Calculated results with some random noise added

1. bixbyite In2O3 (Ia-3), hafnium-vacancy pair (Hf(In)–Vac(O)): approximate HSE06 transition level ε(2+/+) measured from the VBM 2.09 eV
2. polar orthorhombic HfO2 (Pca2_1), silicon-zirconium pair (Si(Hf)–Zr(Hf)): approximate HSE06 transition level ε(-/2-) measured from the VBM 4.87 eV
3. wurtzite AlN (P6_3mc), hafnium-oxygen pair (Hf(Al)–O(N)): approximate HSE06 transition level ε(0/-) measured from the VBM 4.73 eV
4. BN (F-43m), magnesium-magnesium pair (Mg(B)–Mg(B)): approximate HSE06 transition level ε(0/-) measured from the VBM 0.91 eV
5. cubic Y2O3 (Ia-3), silicon-silicon pair (Si(Y)–Si(Y)): approximate HSE06 transition level ε(3+/2+) measured from the VBM 0.04 eV
6. alpha-Al2O3 (R-3c), hafnium-zinc pair (Hf(Al)–Zn(Al)): approximate HSE06 (remark: Hf_Al–Zn_Al(-2) is lower with its parts further apart) transition level ε(-/2-) measured from the VBM 7.67 eV
7. wurtzite GaN (P63mc), Al on Ga's site next to F on N's site: approximate HSE06 transition level ε(2+/0) measured from the VBM 3.09 eV
8. 4H-SiC, nitrogen-vacancy pair (N(C)–Vac(C)): approximate HSE06 transition level ε(+/0) measured from the VBM 1.64 eV
9. Cu2O (Pn-3m), chlorine-chlorine pair (Cl(O)–Cl(O)): approximate HSE06 transition level ε(0/-) measured from the VBM 1.2 eV
10. rhombohedral AlLaO3, magnesium-hydrogen pair (Mg(Al)–H(i)): approximate HSE06 transition level ε(+/0) measured from the VBM 0.62 eV
11. hexagonal La2O3, hafnium-vacancy pair (Hf(La)–Vac(O)): approximate HSE06 transition level ε(3+/2+) measured from the VBM 3.81 eV
12. InGaZnO4 (P2/m), Hf on In's site next to a vacancy of Ga, an ordered alloy: approximate HSE06 (remark: Hf_In–v_Ga(+2) can rearrange into a lower defect; the host may rearrange around Hf_In–v_Ga(+2); the host may rearrange around Hf_In–v_Ga(+1); Hf_In–v_Ga can rearrange into a lower defect) transition level ε(2+/+) measured from the VBM 0.64 eV